Surrogate-model predictions

compound; symmetry; system; functional; result
CoSi2; Fm-3m; vacancy-mediated Pt diffusion, fluorite-type, on Si's site, paired with a vacancy of Si; estimated r2SCAN; migration enthalpy 2.16 eV
tetragonal ZrO2; -; interstitial Fe atom carrying total charge +3; ML-predicted HSE06; kinetic barrier to long-range diffusion 2.32 eV
3C-carborundum; F-43m, No. 216; diffusion of interstitial vanadium, 4+ charge state; ML-estimated r2SCAN; migration barrier 2.73 eV
AlAs; F-43m; 0 state of interstitially diffusing Mo, zinc-blende; surrogate HSE06; diffusion barrier 1.59 eV
ZnSe; F-43m; migration of interstitial P, zinc-blende, charge -1; ML-estimated r2SCAN; rate-limiting migration barrier 0.81 eV
HfO2; Pca21; N(i) with charge -3, polar orthorhombic; ML-estimated HSE06; activation energy for migration 1.3 eV
tetragonal SrTiO3; -; Ta on interstitial sites in charge state +3; surrogate r2SCAN; activation energy for migration 2.5 eV
Y2O3; -; Na_Y + V_Y complex, q = -5, bixbyite; ML-estimated r2SCAN; migration barrier 2.29 eV
In2O3; Ia-3; migration of interstitial He, bixbyite, charge +2; estimated r2SCAN; long-range migration barrier 1.1 eV
CdTe; F-43m; P interstitial [-1], zinc-blende; ML-r2SCAN; migration barrier 0.72 eV
β-Ga2O3; -; -2 state of Mo substituting Ga and migrating via a Ga vacancy; ML-estimated r2SCAN; migration barrier 2.72 eV
Cu2O; Pn-3m; +4 state of interstitially diffusing C, cuprite; ML-estimated r2SCAN; migration enthalpy 1.28 eV
silicon; -; Si-site Cr with an adjacent Si vacancy in the 0 charge state; ML-HSE06; activation energy for migration 1.59 eV
zinc-blende GaP; -; interstitially diffusing Ta [+1]; ML-estimated HSE06; hopping barrier for long-range diffusion 1.45 eV
GaSb; F-43m; migration of interstitial S, zinc-blende, charge +2; estimated r2SCAN; energy barrier for diffusion (excluding formation) 0.97 eV
Si3N4; P63/m; mobile interstitial Zr, q = +1, β-phase; estimated HSE06; long-range migration barrier 0.94 eV
Ge; Fd-3m; Ag_Ge + V_Ge complex [+1], diamond-cubic; ML-estimated r2SCAN; migration barrier 0.98 eV
Al2O3; R-3c; As(O) diffusing via V(O) carrying total charge -1, corundum; surrogate HSE06; migration enthalpy 4.81 eV
TiO2; I41/amd; Ni atom at an interstitial site with charge 0, anatase; estimated r2SCAN; migration enthalpy 0.73 eV
garnet Y3Al5O12; -; diffusing Sb interstitials, q = -1; ML-r2SCAN; migration enthalpy 0.72 eV
ZnO; P63mc; Ar on interstitial sites in the 0 charge state, wurtzite; ML-estimated r2SCAN; migration barrier 0.78 eV
SiO2; -; Cu in interstitial configuration [0], α-quartz; estimated r2SCAN; migration energy 0.14 eV
GaAs; F-43m; O_As-V_As pair, q = -2, zinc-blende; ML-predicted r2SCAN; migration enthalpy 2.67 eV
ZnTe; F-43m; migration of interstitial C, zinc-blende, charge -2; ML-r2SCAN; migration barrier 0.81 eV
YOF; -; Si interstitial [0], rhombohedral; ML-HSE06; diffusion barrier 1.46 eV
WSe2; -; P interstitial in the 0 charge state, bulk 2H; ML-HSE06; migration barrier 1.07 eV
zircon, ZrSiO4; -; 0 state of vacancy-assisted C on O sites (with V_O); ML-estimated HSE06; migration energy 2.29 eV
TaC; Fm-3m; vacancy-assisted Zr on C sites (with V_C), rock-salt; ML-estimated r2SCAN; energy barrier for diffusion (excluding formation) 4.01 eV
bixbyite Sc2O3; -; Li(Sc) diffusing via V(Sc) carrying total charge -5; surrogate r2SCAN; migration enthalpy 1.85 eV
wurtzite BeO; -; Ti atom at an interstitial site [+2]; ML-estimated r2SCAN; energy barrier for diffusion (excluding formation) 1.68 eV
TaN; P-6m2; Ni migration by the vacancy mechanism, WC-type, on N's site, paired with a vacancy of N; estimated r2SCAN; diffusion barrier 4.32 eV
fcc Pt; -; substitutional Ag on the Pt sublattice diffusing with a Pt vacancy; ML-r2SCAN; rate-limiting migration barrier 1.45 eV